Read every value below as a machine-learned estimate of what the stated method would give, not as a calculation or measurement. Some random noise has been added.

The entry for SiGe containing interstitial Fe and Zn substituting for Si as nearest neighbours records the surrogate HSE06 binding energy (energy released when two neutral defects form a neutral pair) as 1.7 eV.
Modelling the defect in germanium made by adding the Ag_i defect to the vacancy-dopant cluster Al2V with surrogate HSE06, one finds that the neutral-interstitial binding energy is 3.4 eV.
We report the surrogate HSE06 defect-pair binding energy (all species neutral, positive for attraction) for an extra Ni atom between lattice sites paired with the Ta interstitial at nearest-neighbour distance in silicon as 1.4 eV.
The pair dissociation energy (energy needed to split the neutral pair into isolated neutral defects) obtained with surrogate HSE06 for a single Ag interstitial immediately neighbouring an extra Ag atom between lattice sites in Ge (Fd-3m) is 1.0 eV.
If you need the pair binding energy for one C atom in place of a host Ge atom and the Li interstitial side by side in SiGe (F-43m) (remark: all defects neutral), surrogate HSE06 gives about 0.3 eV.
At the surrogate HSE06 level, the neutral-pair binding energy (positive when the pair is more stable than its separate neutral parts) for a single Ga atom replacing Ge and a single F interstitial side by side in SiGe is 1.0 eV.
For one La atom in place of a host Si atom adjacent to the Cu interstitial in silicon, the binding energy (energy released when two neutral defects form a neutral pair) at the surrogate HSE06 level of theory is about 2.58 eV.
Surrogate HSE06 predicts the binding energy (drop in energy from two distant neutral defects to one neutral pair) for germanium containing Li on the Ge sublattice and Pd substituting for Ge as nearest neighbours to be 1.08 eV.
[surrogate HSE06] The defect-pair binding energy (all species neutral, positive for attraction) for the nearest-neighbour configuration of the Ba_Si substitutional defect and Au substituting for Ge in SiGe (F-43m) is 1.77 eV.
Here the pair binding strength (energy by which the neutral pair lies below its separate neutral constituents) for the 1NN complex of a substitutional Cu atom with Ca at a site normally held by Si in silicon is given by surrogate HSE06 as about 2.1 eV.
